Estimates for ideal, clean interfaces

With ML-predicted r2SCAN+rVV10, we obtain for Pa-3 CuS2(110) on I4/mmm In(101) an ideal work of separation (W_sep) of 1.02 J/m2. Calculations on cubic YSe(100) covered by B2 SmRh(111) with ML-predicted r2SCAN+rVV10 yield an ideal work of separation (W_sep) of 1.87 J/m2. Calculations on R-3m Ba3V2O8(01-15) on Fm-3m Li2O(111) with ML-predicted r2SCAN+rVV10 yield an ideal work of separation (W_sep) of 0.58 J/m2. With ML-predicted r2SCAN+rVV10, we obtain for hexagonal Re(10-10) covered by α-Tl(0001) an ideal work of separation (W_sep) of 2.25 J/m2. Calculations on hexagonal MoC(10-10) covered by cubic MgAg(110) with ML-predicted r2SCAN+rVV10 yield an ideal work of separation (W_sep) of 2.67 J/m2. Calculations on tetragonal Ga2AsP(100) [zincblende (110)] covered by orthorhombic GeSe(001) with ML-predicted r2SCAN+rVV10 yield an ideal work of separation (W_sep) of 0.63 J/m2. Calculations on P21/m Ta2Se3(10-1) on Pm-3m SrTiO3(110) with ML-predicted r2SCAN+rVV10 (remark: this method failed a lab check: work of separation) yield an ideal work of separation (W_sep) of 0.63 J/m2. Calculations on hexagonal NbB2(0001) covered by cubic V3Si(110) with ML-predicted r2SCAN+rVV10 yield an ideal work of separation (W_sep) of 6.28 J/m2. With ML-predicted r2SCAN+rVV10, we obtain for cubic YbHg(111) covered by body-centered cubic W(110) an ideal work of separation (W_sep) of 2.61 J/m2. Calculations on tetragonal MoSi2(110) covered by cubic Laves phase YRh2(111) with ML-predicted r2SCAN+rVV10 yield an ideal work of separation (W_sep) of 3.46 J/m2. With ML-predicted r2SCAN+rVV10, we obtain for hexagonal NbB2(0001) covered by cubic ScB12(111) an ideal work of separation (W_sep) of 7.78 J/m2. With ML-predicted r2SCAN+rVV10, we obtain for rhombohedral Ba2NF(10-14) covered by β-DyH2(110) (remark: this method failed a lab check: work of separation) an ideal work of separation (W_sep) of 0.81 J/m2. Calculations on hexagonal V2AlC(0001) covered by monoclinic NbSe3(001) with ML-predicted r2SCAN+rVV10 yield an ideal work of separation (W_sep) of 3.37 J/m2. With ML-predicted r2SCAN+rVV10, we obtain for tetragonal Co2B(101) covered by ε-Cu15Si4(110) an ideal work of separation (W_sep) of 3.93 J/m2. Calculations on Sc(0001) on Mo-ended Mo2B(001) (CuAl2 structure) with ML-predicted r2SCAN+rVV10 (remark: this method has passed no lab check, and failed one on pairs that react) yield a separation work of 4.15 J/m2. Calculations on trigonal CaMg2N2(0001) covered by tetragonal SnO2(110) with ML-predicted r2SCAN+rVV10 yield an ideal work of separation (W_sep) of 1.45 J/m2. With ML-predicted r2SCAN+rVV10, we obtain for cubic CoSi2(111) covered by CsCl-type TiTc(111) an ideal work of separation (W_sep) of 4.66 J/m2. With ML-predicted r2SCAN+rVV10, we obtain for hexagonal Ti(0001) covered by tetragonal Sn(110) an ideal work of separation (W_sep) of 2.91 J/m2. With ML-predicted r2SCAN+rVV10, we obtain for hexagonal Hf(0001) covered by tetragonal TaRu(110) an ideal work of separation (W_sep) of 4.7 J/m2. Calculations on Be(0001) bonded to HfSi(111) with ML-predicted r2SCAN+rVV10 (remark: this method has passed no lab check, and failed one on pairs that react) yield a separation work of 2.72 J/m2. Calculations on hexagonal MgB2(10-10) covered by tetragonal W2B(211) with ML-predicted r2SCAN+rVV10 yield an ideal work of separation (W_sep) of 5.36 J/m2. With ML-predicted r2SCAN+rVV10, we obtain for orthorhombic Cd2GeAs4(001) covered by cubic LaNi2(110) (remark: this method failed a lab check: work of separation) an ideal work of separation (W_sep) of 2 J/m2. Calculations on cubic YIr2(111) covered by hexagonal Ru(0001) with ML-predicted r2SCAN+rVV10 yield an ideal work of separation (W_sep) of 4 J/m2. Calculations on 4H SiC(10-10) covered by orthorhombic KAs(001) with ML-predicted r2SCAN+rVV10 yield an ideal work of separation (W_sep) of 0.84 J/m2.